# Values estimated by a neural network for known or invented materials (not calculations)

Within ML-r2SCAN+rVV10 with HSE06 band edges, monolayer PdS2 on W(110) (remark: this method failed a lab check) is found to have an n-type Schottky barrier height of 1.11 eV.